Machine-learning estimates, not calculations

baddeleyite-type HfO₂, defect pair of a substitutional Nb impurity at the Hf site and a substitutional Ta impurity at the Hf site | estimated HSE06 (remark: shallow levels aren't counted) | E(0/+) - E_VBM: 4.25 eV